Properties predicted by machine learning for real and hypothetical materials

formula; method; remark; predicted Eg (without band tails) [eV]
amorphous Ge17Sb17Ga66; ML-r2SCAN+D3; a learned potential made the glass; 1.4